Surrogate-model predictions

We ran ML-r2SCAN+rVV10 on the YSe(100) (Fm-3m)/ThO2(111) (Fm-3m) interface (remark: this method failed a lab check: work of separation) and found that its work of separation (WoS) is 0.64 J/m².
When the GdNbO4(010) (C2/c)/YCuO2(10-10) (P63/mmc) interface is calculated with ML-r2SCAN+rVV10, the work of separation (WoS) is 1.28 J/m².